compound  symmetry  system  theory  remark  (0/+) defect level above the top of the valence band [eV]
silica (SiO2)  P3221, No. 154  substitutional phosphorus on the silicon site  ML-DFT-HSE06  further charges may be stable  6.05
Cd11Al14O32  C2  interstitial O  ML-r2SCAN with HSE06 band edges  further charges may be stable  0.97
Mg2ZnSeS2  Cmc21, No. 36  substitutional gallium on the magnesium site  ML-r2SCAN with HSE06 band edges  further charges may be stable  3.28
CaZr4(AsO4)6  R-3, No. 148  substitutional chlorine on the oxygen site  ML-DFT-HSE06  further charges may be stable  3.71
barium nickelate (BaNiO3)  P63/mmc, No. 194  hydrogen at an interstitial site  ML-r2SCAN with HSE06 band edges  further charges may be stable  2.26
lithium niobite (LiNbO2)  R3m, No. 160  hydrogen at an interstitial site  ML-DD-RSH-CAM  further charges may be stable  1.85
fluorite calcium fluoride  -  substitutional sulfur on the fluorine site  ML-DFT-HSE06  further charges may be stable  3.78
scandium gallium sulfide Sc5GaS9  P-1, No. 2  sulfur-on-gallium antisite defect  ML-DFT-HSE06  further charges may be stable  0.97
cuprite (cuprous oxide)  -  substitutional fluorine on the oxygen site  ML-r2SCAN with HSE06 band edges  further charges may be stable  0.50
intermetallic RuGa3  P42/mnm, No. 136  substitutional silicon on the gallium site  ML-DFT-HSE06  further charges may be stable  0.81
Ta4Co5As5  I-4  N on As's site  ML-DFT-HSE06  further charges may be stable  0.78
rubidium selenide Rb2Se3  Cmc21, No. 36  missing selenium atom  ML-r2SCAN+rVV10 with HSE06 band edges  further charges may be stable  0.36
barium triselenide (BaSe3)  P-421m, No. 113  substitutional bromine on the selenium site  ML-DFT-HSE06  further charges may be stable  0.80
hafnium zirconium aluminum oxide Hf2Zr4Al6O21  P41, No. 76  substitutional niobium on the zirconium site  ML-r2SCAN with HSE06 band edges  further charges may be stable  3.97
gallium oxide (Ga2O3)  R-3c, No. 167  substitutional chromium on the gallium site  ML-DFT-HSE06  further charges may be stable  1.44
DyPtSb  F-43m  Mn on Sb's site  ML-r2SCAN with HSE06 band edges  further charges may be stable; 4f levels left out  0.01
Sr8PtTi2O14  C2  O vacancy  ML-DD-RSH-CAM  further charges may be stable  2.63
titanium disulfide (TiS2)  P-3m1, No. 164  lithium at an interstitial site  ML-r2SCAN+rVV10 with HSE06 band edges  further charges may be stable  0.59
AlGeO3  P-31m  N on O's site  ML-r2SCAN with HSE06 band edges  further charges may be stable  0.52
zinc zirconium nitride ZnZrN2  P63/mmc, No. 194  substitutional molybdenum on the zinc site  ML-DFT-HSE06  further charges may be stable  2.02
gallium indium sulfide GaInS3  Pnma, No. 62  substitutional vanadium on the indium site  ML-r2SCAN+rVV10 with HSE06 band edges  further charges may be stable  0.72
barium samarium oxide BaSm2O4  Pnma, No. 62  missing oxygen atom  ML-DD-RSH-CAM  further charges may be stable; 4f levels left out  5.05
RhSbSe  P213  F on Se's site  ML-DD-RSH-CAM  further charges may be stable  1.01
indium gallium nitride InGa3N4  P3m1, No. 156  substitutional tin on the gallium site  ML-r2SCAN with HSE06 band edges  further charges may be stable  1.82